Estimated by a model fitted to DFT

ML-r2SCAN+rVV10 predicts that LaCuO$_{2}$(01-12) (R-3m)/BaNb$_{2}$O$_{6}$(001) (C222$_{1}$) has an interface separation energy of 1.95 J m-2.
ML-r2SCAN+rVV10 predicts that MgAu(110) (Pm-3m)/Nb$_{5}$B$_{6}$(010) (Cmmm) has an interface separation energy of 2.95 J m-2.
ML-r2SCAN+rVV10 gives NdPt$_{2}$(111) (Fd-3m)/MoO$_{2}$(101) (P4$_{2}$/mnm) an interface separation energy of 3.36 J m-2.
ML-r2SCAN+rVV10 predicts that AgBr(100) (Fm-3m)/CdS(110) (F-43m) has an interface separation energy of 0.65 J m-2.
ML-r2SCAN+rVV10 gives Be(0001) in contact with Ta$_{2}$O$_{5}$(100) (B-type pentoxide structure) (remark: this method failed a lab check: a work of adhesion's change between two substrates) a work of interfacial separation per unit area of 0.81 J m-2.
ML-r2SCAN+rVV10 predicts that PtTe$_{2}$(0001) (P-3m1)/CaAg(001) (Cmcm) has an interface separation energy of 1.22 J m-2.
ML-r2SCAN+rVV10 gives Fm-3m LaS(100) on Im-3m Ta(100) an interface separation energy of 1.89 J m-2.
ML-r2SCAN+rVV10 gives Fm-3m AcH2(110) on C2/m Ga2O3(100) (remark: this method failed a lab check: work of separation) an interface separation energy of 1.16 J m-2.
ML-r2SCAN+rVV10 predicts that CdSe(110) (F-43m)/CuGaS$_{2}$(110) (I-42d) has an interface separation energy of 0.46 J m-2.
ML-r2SCAN+rVV10 gives Li(100) (Im-3m)/TaGe$_{2}$(0001) (P6$_{2}$22) an interface separation energy of 1.94 J m-2.
ML-r2SCAN+rVV10 gives P6/mmm LaZn5(10-10) on R-3m Sb(01-15) an interface separation energy of 1.61 J m-2.
ML-r2SCAN+rVV10 gives PdCoO$_{2}$(01-15) (R-3m)/Nb$_{2}$Se$_{3}$(10-1) (P2$_{1}$/m) an interface separation energy of 1.32 J m-2.